Ca6Ba4C3I8N8 in P1 by ML-r²SCAN+rVV10 → valence-band hole effective mass 5 m0
RuOs3P8 in P2/m by ML-r²SCAN → valence-band hole effective mass 0.6 m0
C20H19F in P-1 by ML-r²SCAN+rVV10 → valence-band hole effective mass 9 m0
ScGaSi2Te3O3 in C222 by ML-r²SCAN+rVV10, averaged at 300 K → ⟨mh*⟩ 0.5 m0
ScPdAs in F-43m by ML-r²SCAN → valence-band hole effective mass 0.31 m0
C12H8Cl2CrO4S8 in P-1 by ML-r²SCAN+rVV10 → valence-band hole effective mass 6 m0
Cs4Bi2S5 (cesium bismuth sulfide) in Cm by ML-r²SCAN+rVV10 → valence-band hole effective mass 6 m0
In4CdP4S in R3m by ML-r²SCAN+rVV10 → valence-band hole effective mass 0.6 m0
CsMn3Tl3Br11 (cesium manganese thallium bromide) in P3 by ML-r²SCAN+U+rVV10 → valence-band hole effective mass 5 m0
Ce4MoO10 (cerium molybdenum oxide) in R-3m by ML-r²SCAN+U → valence-band hole effective mass 5 m0
AuSbSe in Pca21 by ML-r²SCAN → valence-band hole effective mass 0.5 m0
TiK2H2F8 in P21/c by ML-r²SCAN → valence-band hole effective mass 37 m0
Mg2ScTi4MnO12 in P1 by ML-r²SCAN+U → valence-band hole effective mass 17 m0
ZrMgAs2Se6 in P1 by ML-r²SCAN+rVV10 → valence-band hole effective mass 0.9 m0
Fr2NaYF6 (francium sodium yttrium fluoride) in Fm-3m by ML-r²SCAN → valence-band hole effective mass 9 m0
RbPdOS in P21/m by ML-r²SCAN → valence-band hole effective mass 2.2 m0
Cs2Hg3I8·H2O in Cm by ML-r²SCAN+rVV10 → valence-band hole effective mass 1.7 m0
SrRa2TeO6 in Fm-3m by ML-r²SCAN → valence-band hole effective mass 3.1 m0
K2BC3N3 in Fdd2 by ML-r²SCAN → valence-band hole effective mass 4 m0
HgPaF7 (mercury protactinium fluoride) in P-31c by ML-r²SCAN → valence-band hole effective mass 2.3 m0
DyMoO3 in Pm by ML-r²SCAN+U → valence-band hole effective mass 4 m0
AgCd2Sc2NaF12 in Cc by ML-r²SCAN → valence-band hole effective mass 24 m0
Ca2ZnCrN4 in I-42m by ML-r²SCAN → valence-band hole effective mass 1.5 m0
Sr2CrVO6 (strontium chromium vanadium oxide) in Fm-3m by ML-r²SCAN+U → valence-band hole effective mass 2.6 m0